Estimates for ideal, clean interfaces

According to ML-predicted r²SCAN+rVV10, I4/mmm Sr3Ti2O7(001) on I-4 ZnIn2Se4(100) has a work of separation W_sep of 0.3 J m-2.